Predictions of a model fitted to DFT for materials that may not exist (not calculations).

the GaAsSb (Sb content 62.5%)/Al$_{0.75}$Ga$_{0.25}$As$_{0.6875}$Sb$_{0.3125}$ heterojunction, pseudomorphic on InAs(001) was studied in ML-HSE06 + SOC (remark: this method failed a lab check), where its conduction band step from the first layer to the second layer equals 0.44 eV.

the InAlAs (In content 12.5%)/GaAs heterojunction, pseudomorphic on In$_{0.375}$Al$_{0.625}$As(001) was studied in ML-HSE06 + SOC (remark: this method failed a lab check), where its conduction band step from the first layer to the second layer equals -0.40 eV.

Within ML-HSE06 + SOC, GaAs0.75P0.25/GaAs0.8125P0.1875 on GaAs(001) (remark: this method failed a lab check) is found to have a conduction band step from the first layer to the second layer of -0.04 eV.

Within ML-HSE06 + SOC, GaAs0.125Sb0.875/Al0.75Ga0.25As0.25Sb0.75 on InAs(001) (remark: this method failed a lab check) is found to have a conduction band step from the first layer to the second layer of 0.48 eV.

the InAlAs (In content 43.75%)/In$_{0.875}$Al$_{0.125}$As$_{0.1875}$P$_{0.8125}$ heterojunction, pseudomorphic on GaSb(110) was studied in ML-HSE06 + SOC (remark: this method failed a lab check), where its conduction band step from the first layer to the second layer equals -0.16 eV.

Within ML-HSE06 + SOC, the MgSeTe (Te content 87.5%)/InAlAs (In content 25%) heterojunction, pseudomorphic on InP(001) (remark: this method failed a lab check) is found to have a conduction band step from the first layer to the second layer of -0.39 eV.

Within ML-HSE06 + SOC, In0.9375Al0.0625As0.875Sb0.125/In0.25Al0.75Sb on InP(001) (remark: this method failed a lab check) is found to have a conduction band step from the first layer to the second layer of 0.92 eV.

the GaAs$_{0.625}$P$_{0.1875}$Sb$_{0.1875}$/GeSn (Sn content 12.5%) heterojunction, pseudomorphic on Ge(001) was studied in ML-HSE06 + SOC (remark: this method failed a lab check), where its conduction band step from the first layer to the second layer equals -0.19 eV.

Within ML-HSE06 + SOC, the In$_{0.5}$Ga$_{0.5}$As$_{0.0625}$Sb$_{0.9375}$/CdMgS (Cd content 87.5%) heterojunction, pseudomorphic on In$_{0.9375}$Al$_{0.0625}$P(001) (remark: this method failed a lab check) is found to have a conduction band step from the first layer to the second layer of -0.36 eV.

the ZnSeTe (Te content 56.25%)/CdSe heterojunction, pseudomorphic on GaAs(001) was studied in ML-HSE06 + SOC (remark: this method failed a lab check), where its conduction band step from the first layer to the second layer equals -1.16 eV.

the HgCdS (Hg content 18.75%)/Zn$_{0.0625}$Cd$_{0.25}$Mg$_{0.6875}$Se heterojunction, pseudomorphic on GaAs(001) was studied in ML-HSE06 + SOC (remark: this method failed a lab check), where its conduction band step from the first layer to the second layer equals 1.09 eV.

Within ML-HSE06 + SOC, the ZnSe/SiGe (Ge content 18.75%) heterojunction, pseudomorphic on GaAs(110) (remark: this method failed a lab check) is found to have a conduction band step from the first layer to the second layer of -0.28 eV.

the InGaP (In content 93.75%)/GaAsSb (Sb content 6.25%) heterojunction, pseudomorphic on GaAs(001) was studied in ML-HSE06 + SOC (remark: this method failed a lab check), where its conduction band step from the first layer to the second layer equals 0.10 eV.

the GaSb/CdTe heterojunction, pseudomorphic on CdTe(001) was studied in ML-HSE06 + SOC (remark: this method failed a lab check), where its conduction band step from the first layer to the second layer equals 0.39 eV.

Within ML-HSE06 + SOC, the InGaAs (In content 87.5%)/In$_{0.1875}$Al$_{0.8125}$As$_{0.75}$Sb$_{0.25}$ heterojunction, pseudomorphic on GaP$_{0.5625}$Sb$_{0.4375}$(001) (remark: this method failed a lab check) is found to have a conduction band step from the first layer to the second layer of 0.89 eV.

Within ML-HSE06 + SOC, the Si$_{0.46875}$Ge$_{0.5}$Sn$_{0.03125}$/SiGe (Ge content 28.125%) heterojunction, pseudomorphic on GaAs(110) (remark: this method failed a lab check) is found to have a conduction band step from the first layer to the second layer of -0.17 eV.

Within ML-HSE06 + SOC, the InAsP (P content 56.25%)/InAlP (In content 93.75%) heterojunction, pseudomorphic on InP(110) (remark: this method failed a lab check) is found to have a conduction band step from the first layer to the second layer of 0.22 eV.

Within ML-HSE06 + SOC, the GaAsSb (Sb content 75%)/MgSeTe (Te content 18.75%) heterojunction, pseudomorphic on GaSb(001) (remark: this method failed a lab check) is found to have a conduction band step from the first layer to the second layer of 0.66 eV.

Si0.96875Ge0.03125/Si0.875Ge0.125 on Si0.5Ge0.5(001) was studied in ML-HSE06 + SOC (remark: this method failed a lab check), where its conduction band step from the first layer to the second layer equals 0.08 eV.

the InAsP (P content 81.25%)/ZnMgSe (Zn content 25%) heterojunction, pseudomorphic on InP(110) was studied in ML-HSE06 + SOC (remark: this method failed a lab check), where its conduction band step from the first layer to the second layer equals 0.64 eV.

the InAs/Zn$_{0.3125}$Mg$_{0.6875}$Se$_{0.4375}$Te$_{0.5625}$ heterojunction, pseudomorphic on InP(001) was studied in ML-HSE06 + SOC (remark: this method failed a lab check), where its conduction band step from the first layer to the second layer equals 1.32 eV.

Within ML-HSE06 + SOC, the ZnSTe (Te content 31.25%)/InGaAs (In content 18.75%) heterojunction, pseudomorphic on GaAs(001) (remark: this method failed a lab check) is found to have a conduction band step from the first layer to the second layer of -0.40 eV.

the ZnCdSe (Zn content 43.75%)/In$_{0.4375}$Al$_{0.5625}$As$_{0.8125}$P$_{0.1875}$ heterojunction, pseudomorphic on Zn$_{0.3125}$Cd$_{0.6875}$Se(001) was studied in ML-HSE06 + SOC (remark: this method failed a lab check), where its conduction band step from the first layer to the second layer equals 0.50 eV.

ZnSe0.5Te0.5/AlAs0.75Sb0.25 on InP(001) was studied in ML-HSE06 + SOC (remark: this method failed a lab check), where its conduction band step from the first layer to the second layer equals -0.09 eV.

Within ML-HSE06 + SOC, Zn0.4375Cd0.5625Se/In0.1875Al0.8125As0.8125P0.1875 on Ge(001) (remark: this method failed a lab check) is found to have a conduction band step from the first layer to the second layer of 0.62 eV.

GaSb/Hg0.4375Mg0.5625Se0.8125Te0.1875 on InP(001) was studied in ML-HSE06 + SOC (remark: this method failed a lab check), where its conduction band step from the first layer to the second layer equals -0.75 eV.

Within ML-HSE06 + SOC, the ZnCdSe (Zn content 93.75%)/ZnSe heterojunction, pseudomorphic on In$_{0.875}$Ga$_{0.125}$P(110) (remark: this method failed a lab check) is found to have a conduction band step from the first layer to the second layer of 0.04 eV.

Al0.25Ga0.75As0.8125P0.1875/Al0.125Ga0.875As on GaAs0.75Sb0.25(001) was studied in ML-HSE06 + SOC (remark: this method failed a lab check), where its conduction band step from the first layer to the second layer equals -0.20 eV.

the InPSb (Sb content 31.25%)/InSb heterojunction, pseudomorphic on GaSb(001) was studied in ML-HSE06 + SOC (remark: this method failed a lab check), where its conduction band step from the first layer to the second layer equals 0.36 eV.

the InAlN (In content 25%)/InGaN (In content 18.75%) heterojunction, pseudomorphic on Al$_{0.625}$Ga$_{0.375}$N(0001) was studied in ML-HSE06 + SOC (remark: this method failed a lab check), where its conduction band step from the first layer to the second layer equals -0.57 eV.

the In$_{0.3125}$Ga$_{0.6875}$As$_{0.125}$Sb$_{0.875}$/InAlAs (In content 93.75%) heterojunction, pseudomorphic on GaSb(001) was studied in ML-HSE06 + SOC (remark: this method failed a lab check), where its conduction band step from the first layer to the second layer equals -0.56 eV.

In0.0625Ga0.9375P/Al0.5Ga0.5As0.5P0.5 on GaAs0.34P0.66(110) was studied in ML-HSE06 + SOC (remark: this method failed a lab check), where its conduction band step from the first layer to the second layer equals -0.25 eV.